Rough figures, taken from calculations and perturbed at random.

For a system consisting of C2/c Cu6Sn5(110) on I4/m Ga2Te5(101) (remark: this method failed a lab check: work of separation), the approximate r2SCAN+rVV10 work of separation is about 1.3 J/m2.
If you need the dopant segregation energy referenced to the bulk for the C-for-Ge substitution at plane 2, site 2 (4-fold coordinated by Ge) in a-Ti0.50Ge0.50-on-Ge contact sample 1, approximate r2SCAN (VASP, relaxed) gives about 0.07 eV.
Approximate r2SCAN+rVV10 with HSE06 band edges ΔEc (Sr2SnS4 relative to BaMgF4) for Sr2SnS4 (010) on BaMgF4 (010): -0.87 eV.
Property: barrier height ΦBn; system: YB12 (111) on CrCl3 (0001) (remark: this method failed a lab check: a barrier's change between two metals on one substrate); approximate r2SCAN+rVV10 with HSE06 band edges value: about 1.57 eV.
Applied to Mg on In's site next to Sn on In's site in zinc-blende InP (F-43m), approximate HSE06 gives the association energy (EF at midgap, energy released on pairing) as about 0.36 eV.
For the dopant energy at the interface relative to that in bulk Si0.25Ge0.75 of substitutional Pb on Ge or Si sites at the Ge/Si0.25Ge0.75(001) interface (1.59 x 10^14 cm^-2) (remark: the alloy is an ordered stand-in), approximate r2SCAN yields -0.01 eV.
[approximate r2SCAN] The activation energy for diffusion for diffusion of the In_Ti-V_Ti complex in hcp Ti is 3.22 eV.
Within the approximate r2SCAN+rVV10 with HSE06 band edges approximation, the ΔEc (BiTeCl relative to SnS2) for BiTeCl on SnS2 takes the value about -1.14 eV.
The predicted solute segregation energy ΔE_seg referenced to a bulk-like site in Si for Be_Ge or Be_Si at the interface between Si and the Si0.75Ge0.25(001) substrate (1.66 x 10^14 cm^-2) (remark: the alloy is an ordered stand-in), using approximate r2SCAN, is -0.28 eV.
The table lists the approximate r2SCAN transition level ε(0/-1) measured from the VBM for a defect pair of a substitutional O impurity at the S site and a substitutional Re impurity at the Mo site in 2H-MoS2 (P6_3/mmc) (remark: at or just beyond a band edge in HSE06) as about 1.0 eV.
In approximate r2SCAN+rVV10 with HSE06 band edges, the ΔEv (CaWO4 relative to B6O) associated with CaWO4 (001) on B6O (01-12) is about -4.14 eV.
The table lists the approximate HSE06 association energy (neutral pair from neutral constituents, energy released on pairing) for Mg on B's site next to a vacancy of N in BN (F-43m) (remark: v_N can rearrange into a lower defect) as 7.66 eV.
With exchange and correlation described by approximate HSE06+SOC, the dopant segregation energy referenced to the bulk for the Sn-for-Si substitution at plane 5, site 1 (4-fold coordinated by Si) in a-Mo0.33Si0.67-on-Si contact sample 3 is about 0.09 eV.
Q: What is the approximate r2SCAN E_mig for 3D diffusion for diffusion of the Zr_Ag-V_Ag complex in fcc Ag? A: about 0.3 eV.
The table lists the approximate r2SCAN lowest calculated energy vs. the NN pair (charge 0, separation 5.68 Å) for a defect pair of a substitutional C impurity at the As site and a substitutional O impurity at the As site in B3 AlAs as 0.45 eV.
The work of adhesion Wad for rigid separation for crystalline Pt3Nb on a-HfO2, interfacial oxygen 7 nm⁻² (remark: a learned potential made the glass), according to approximate r2SCAN, is 3.3 J/m2.
